Estimates, from a fitted model

# ML-estimated direct gap E_g^d [eV]; ML-estimated band gap [electron-volts]
Co3Se2C2H8O10: 3.4 3.1
Cd2Ga2Te5 (P-3m1, trigonal): 1.2 1.5
ZnBW2O8 (P-1): 4.3 3.8
ZnAl1.76Ga0.24O4: 6.4 6.2
K3Nb2AgSe11: 1.6 1.5
Sn0.9In0.1S: 1.3 1.1
SnTe0.9Se0.1: 0.03 0.22
MnSe3 (P-421m, tetragonal): 1.2 1.3
Na2Eu3Zr2Te8 (I-43d, cubic): 0.9 1.0
Y2HgS4: 1.6 2.0
B0.0028Si0.0432Ge0.945Sn0.009 (Fd-3m, cubic): 0.8 0.68
ZnTl2GeSe4: 1.4 1.5
BaNa2S2O8: 8.0 7.4
KSnP: 1.3 1.1
TlAgHfS3: 1.9 1.6
Ni0.48Zn0.52O: 3.9 3.4
Zn0.25Co0.75OP0.06: 2.7 2.7
Sr3AsN: 1.2 1.2
HgY0.23O0.77: 2.3 1.9
OsAl3Bi3: 0.32 0.22
GaP0.9Bi0.1: 1.7 1.6
CaSn4Cu3O12: 2.9 2.4
Ba11TaAs3N6: 1.1 0.9
RhSi3P3: 1.8 1.7
RbZnP: 1.8 1.7
BaDyCuS3 (Pnma, orthorhombic): 2.4 2.3
Ga4GeO4: 3.7 3.2
IrP3Ge3: 1.6 1.3
CsCrSe2: 1.7 1.3
Pb0.995V0.005Se: 0.62 0.24
HfIrSb: 1.9 1.8
(CH3NH3)3Bi2Cl9: 3.9 3.0